# Estimates from a network trained on simulations

Q: What does ML-r2SCAN, quasi-harmonic to first order give for YPd4P2 [C2]?
A: The r2SCAN-calculated average linear thermal expansivity at T = 300 K is 12.3 ×10⁻⁶ K⁻¹.

Task: estimate the ML-r2SCAN, quasi-harmonic to first order result for Ni2MnO5(OH) [Pmn21].
Answer: r2SCAN-calculated average linear thermal expansivity at T = 300 K 7.6 ×10⁻⁶ K⁻¹

Task: estimate the ML-r2SCAN, quasi-harmonic to first order result for LiF [Fm-3m].
Answer: r2SCAN-calculated average linear thermal expansivity at T = 300 K 27.0 ×10⁻⁶ K⁻¹

Q: What does ML-r2SCAN, quasi-harmonic to first order give for BaSr2WO6 (barium strontium tungsten oxide) [P21/c]?
A: The r2SCAN-calculated average linear thermal expansivity at T = 300 K is 9.9 ×10⁻⁶ K⁻¹.

Q: What does ML-r2SCAN+rVV10, quasi-harmonic to first order give for Np3S4 [I-43d]?
A: The r2SCAN-calculated average linear thermal expansivity at T = 300 K is 13.4 ×10⁻⁶ K⁻¹.

Task: estimate the ML-r2SCAN result for Ti4Sb3N [Pm-3m].
Answer: direction-averaged coefficient of linear thermal expansion (CLTE) at 300 K 11.7 ×10⁻⁶ K⁻¹

Q: What does ML-r2SCAN, quasi-harmonic to first order give for OsO (osmium oxide) [Pnma]?
A: The r2SCAN-calculated average linear thermal expansivity at T = 300 K is 5.0 ×10⁻⁶ K⁻¹.

Task: estimate the ML-r2SCAN+rVV10, quasi-harmonic to first order result for KLi11P4 (potassium lithium phosphide) [P3m1].
Answer: r2SCAN-calculated average linear thermal expansivity at T = 300 K 25.8 ×10⁻⁶ K⁻¹

Task: estimate the ML-r2SCAN+rVV10, quasi-harmonic to first order result for Ba3CaGe2 (barium calcium germanide) [Ibam].
Answer: r2SCAN-calculated average linear thermal expansivity at T = 300 K 14.5 ×10⁻⁶ K⁻¹

Q: What does ML-r2SCAN give for MgZn2Si3P6 [Imm2]?
A: The direction-averaged coefficient of linear thermal expansion (CLTE) at 300 K is 4.9 ×10⁻⁶ K⁻¹.

Task: estimate the ML-r2SCAN result for YSi4 (yttrium silicide) [P4/mbm].
Answer: direction-averaged coefficient of linear thermal expansion (CLTE) at 300 K 13.2 ×10⁻⁶ K⁻¹

Task: estimate the ML-r2SCAN result for InGa3N4 (indium gallium nitride) [Cm].
Answer: direction-averaged coefficient of linear thermal expansion (CLTE) at 300 K 4.0 ×10⁻⁶ K⁻¹